ML-r2SCAN predicts that Ca3YSnAu3 (space group P1) has a B_0 of 55 GPa.
ML-r2SCAN gives YAl3In3Co4 (space group I-42d) a bare plasma frequency ω_pl of 1.6 eV.
ML-r2SCAN predicts that the (110) surface of MgZrGeO5 (space group C2/c) (from the bulk band edges) has an IP of 7.9 eV.
ML-r2SCAN gives NbAgPt3S4 (space group Cmcm) a B_0 of 82 GPa.
ML-HSE06 gives Sr4Ti2O7F2 (space group P-1) a predicted band gap of 4.2 eV.
ML-r2SCAN predicts that SrMg2Zn2 (114) (space group I4/mmm) has a surface energy of 0.8 J/m^2.
ML-r2SCAN predicts that YCuW2O8 (space group P2/c) (remark: without LO-TO splitting) has a highest-frequency Γ mode without LO–TO splitting of 882 cm^-1.
ML-HSE06 predicts that MnZn2O3 (space group Cc) has an ε_∞ of 3.9.
ML-r2SCAN+rVV10 with HSE06 band edges gives Ru(0001) on SrF2(111) (fluorite structure) an electron Schottky barrier of 3.5 eV.
ML-HSE06 gives Ba2NiF6 (space group Cmce) an ε_∞ of 2.4.
ML-r2SCAN gives DyTm3O6 (111) (space group Ia-3) a surface energy of 1.1 J/m^2.
ML-r2SCAN+rVV10 with HSE06 band edges predicts that Fm-3m LiCl(100) on I-4 Cu2ZnSnS4(100) has a hole barrier from LiCl into Cu2ZnSnS4 of -1.3 eV.